# Machine-learning estimates (not calculations)

## triclinic Cu₈V₇MoO₃₂ in #1
ML-r²SCAN+U results
orientation-averaged linear expansion coefficient α(300 K): 8.8 10⁻⁶/K

## tetragonal VFe₄WO₉ in #99
ML-DFT (r2SCAN) results
orientation-averaged linear expansion coefficient α(300 K): 6.6 10⁻⁶/K

## triclinic SrSi₄O₁₀ in #2
ML-r²SCAN, quasi-harmonic to first order results
direction-averaged linear expansion coefficient αL(300 K) computed with the r2SCAN functional: 4.6 10⁻⁶/K

## cubic BaNi₂ in #227
ML-r²SCAN, quasi-harmonic to first order results
direction-averaged linear expansion coefficient αL(300 K) computed with the r2SCAN functional: 18.2 10⁻⁶/K

## Al4Fe4Co3Si4Au in P1
ML-r²SCAN, quasi-harmonic to first order results
direction-averaged linear expansion coefficient αL(300 K) computed with the r2SCAN functional: 9.6 10⁻⁶/K

## tetragonal La₂MgO₂Se₂ in #115
ML-r²SCAN, quasi-harmonic to first order results
direction-averaged linear expansion coefficient αL(300 K) computed with the r2SCAN functional: 10.5 10⁻⁶/K

## CaCoF4 in I4/mcm
ML-r²SCAN, quasi-harmonic to first order results
direction-averaged linear expansion coefficient αL(300 K) computed with the r2SCAN functional: 17.8 10⁻⁶/K

## Ta2O5 in C2
ML-r²SCAN, quasi-harmonic to first order results
direction-averaged linear expansion coefficient αL(300 K) computed with the r2SCAN functional: 4.7 10⁻⁶/K

## tetragonal ZnPt in #123
ML-DFT (r2SCAN) results
orientation-averaged linear expansion coefficient α(300 K): 12.4 10⁻⁶/K

## RbLi2PTe4 in I-42m
ML-r²SCAN+rVV10, quasi-harmonic to first order results
direction-averaged linear expansion coefficient αL(300 K) computed with the r2SCAN functional: 25.0 10⁻⁶/K

## cubic KFe in #221
ML-r²SCAN, quasi-harmonic to first order results
direction-averaged linear expansion coefficient αL(300 K) computed with the r2SCAN functional: 27.7 10⁻⁶/K

## monoclinic RaNdTiAlCO₄ in #12
ML-r²SCAN, quasi-harmonic to first order results
direction-averaged linear expansion coefficient αL(300 K) computed with the r2SCAN functional: 9.3 10⁻⁶/K

## tetragonal AgBiS₂ in #122
ML-DFT (r2SCAN) results
orientation-averaged linear expansion coefficient α(300 K): 7.5 10⁻⁶/K

## Zr8GeSi7 in P-1
ML-r²SCAN, quasi-harmonic to first order results
direction-averaged linear expansion coefficient αL(300 K) computed with the r2SCAN functional: 7.7 10⁻⁶/K

## TiCu5Ga2 in P4/mmm
ML-DFT (r2SCAN) results
orientation-averaged linear expansion coefficient α(300 K): 15.4 10⁻⁶/K

## rhombohedral BaTa₃InC₂ in #166
ML-r²SCAN, quasi-harmonic to first order results
direction-averaged linear expansion coefficient αL(300 K) computed with the r2SCAN functional: 7.4 10⁻⁶/K